A fitted model's guesses for real and hypothetical materials.

Task: estimate the ML-r2SCAN meta-GGA result for Ta2CoAs (space group P21/m).
Answer: heat of formation -0.37 eV per atom

Q: What does ML-r2SCAN+rVV10 give for amorphous Si75Y13Ti6B6 oxide (remark: a learned potential made the glass)?
A: The energy of formation from the elements is -3.07 eV per atom.

Q: What does ML-r2SCAN meta-GGA give for amorphous SiO2/HfO2 with an oxide layer of 75% Nd and 25% Be (remark: a learned potential made the glass; this method failed a lab check; the HfO2 is largely crystalline)?
A: The Vt shift is -0.463 V.

Q: What does an ML model of a learned potential give for Si29.1Sc8.7O44.2N18 glass?
A: The volumetric mass density is 2.79 g/cm³.

Task: estimate the ML-r2SCAN+rVV10 result for Ti-La-O glass (cation ratio Ti:La = 69:31) (remark: a learned potential made the glass).
Answer: Young's modulus 105 GPa

Q: What does ML-r2SCAN meta-GGA give for MgHf2Os (space group Fm-3m)?
A: The Drude plasma energy ħΩ_p is 2.76 eV.

Task: estimate the ML-r2SCAN+rVV10 result for CaLa3N (space group Pm-3m).
Answer: heat of formation -0.59 eV per atom

Task: estimate the ML-HSE06 + SOC result for InAlSb (12.5% In)/In0.875Ga0.125As0.9375P0.0625 on a (001) AlAs0.25Sb0.75 substrate (remark: this method failed a lab check).
Answer: barrier height for holes going from In0.125Al0.875Sb to In0.875Ga0.125As0.9375P0.0625 0.39 eV

Q: What does ML-r2SCAN meta-GGA give for a (010) slab of Mg2Pt2Al (space group C2/c)?
A: The work function φ is 4.05 eV.

Q: What does ML-r2SCAN+rVV10 give for Fm-3m Al(111) on top of P63/mmc SrAgP(0001) (remark: this method failed a lab check)?
A: The work of separation per unit area is 0.89 J/m².

Q: What does ML-r2SCAN meta-GGA give for Co2Si on InAlAs2(110)?
A: The interfacial energy γ is 1.54 J/m².

Q: What does ML-r2SCAN meta-GGA give for Mg4Ti3 (space group Immm)?
A: The heat of formation is 0.09 eV per atom.

Task: estimate the ML-r2SCAN meta-GGA result for La3Cd2Cu2Si3 (space group Cmmm) (remark: without LO-TO splitting).
Answer: highest Γ-point phonon frequency 326 1/cm

Task: estimate the ML-r2SCAN with HSE06 band edges result for VPd2 on Si(001), with interfacial Ga (remark: this method failed a lab check).
Answer: Schottky barrier Φn 0.64 eV

Task: estimate the ML-r2SCAN+rVV10 result for the Fe(110)/Si2N2O(010) (sinoite type) interface (remark: this method failed a lab check).
Answer: interface separation energy 2.71 J/m²

Q: What does ML-r2SCAN meta-GGA give for a (100) slab of ZnPd2Bi (space group Fm-3m)?
A: The work function φ is 4.36 eV.

Task: estimate the ML-r2SCAN+rVV10 with HSE06 band edges result for the Pnna GeAsSe(001)/Pmn21 Ag3PS4(010) heterojunction.
Answer: barrier height for holes going from GeAsSe to Ag3PS4 -0.21 eV

Q: What does ML-r2SCAN meta-GGA give for Li8Sb5Te7 (space group P63/mmc)?
A: The bulk resistivity at room temperature is 70 micro-ohm cm.

Q: What does ML-r2SCAN meta-GGA give for Y12TiNbAl7P2 (space group Pnnm)?
A: The predicted bandgap is 0.00 eV.

Q: What does ML-r2SCAN meta-GGA give for C11H9N5OS (space group C2/c)?
A: The ε∞ (r2SCAN) is 3.17.

Task: estimate the ML-r2SCAN+rVV10 result for C9H6S2 (space group P-1) (at 300 K).
Answer: monoisotopic lattice thermal conductivity 2.22 W/m-K

Q: What does ML-r2SCAN meta-GGA give for an amorphous SiO2–HfO2 dielectric stack incorporating a layer of Be–Y–O with cation fractions of 50% Be and 50% Y (remark: a learned potential made the glass; this method failed a lab check; the HfO2 is largely crystalline)?
A: The Vt shift is -0.192 V.

Q: What does ML-r2SCAN+rVV10 give for Si-B-Al-O glass (cation ratio Si:B:Al = 62:28:10) (remark: a learned potential made the glass)?
A: The energy of formation from the elements is -2.87 eV per atom.

Q: What does ML-HSEsol give for Ga2GeSe (space group I-42d)?
A: The clamped-ion dielectric permittivity ε(∞) is 11.3.